Machine-learning estimates for materials that may not exist

Formula, Symmetry, System, Theory, Remark, Result
amorphous Pr0.7Ga0.3O1.5 on Si, -, -, ML-r²SCAN with hybrid band edges, a learned potential made the glass; this method failed a lab check; 4f levels left out, conduction-band offset ΔEc (insulator minus the semiconductor) 1.50 eV
amorphous Si71N29 oxynitride with 73% N, -, -, ML-r²SCAN with HSE06's shift, a learned potential made the glass; this method failed a lab check, predicted Tauc-plot optical bandgap 4.20 eV
amorphous As0.58Ge0.21Nb0.21, -, -, ML-DFT-r2SCAN, a learned potential made the glass, static relative permittivity εr 19.2
"La2O3(0001) (P-3m1) on Na2O(110) (Fm-3m), coincidence cell 2", -, -, ML-r²SCAN+rVV10, this method failed a lab check, work of separation 1.02 J/m²
amorphous Ga0.96Mg0.04Ox, -, -, ML-DFT-r2SCAN, a learned potential made the glass, predicted gap with tail states 3.12 eV
ordered Mg0.5Zn0.5Au3, #123, -, ML-DFT-r2SCAN, -, shear modulus μ 20.7 GPa
amorphous Sb58In34W8 oxide, -, -, ML-DFT-r2SCAN, a learned potential made the glass, static relative permittivity εr 15.1
ordered AlSb0.5As0.5, #115, Sn substitutional on Sb (SnSb), ML-DFT-HSE06, further charges may be stable, (0/-1) thermodynamic transition level above the valence band edge 0.28 eV